ML estimates for known or invented materials.

[ML-r2SCAN] Co2 Sn1 Y2 (013) surface (Immm): work function = 3.6 eV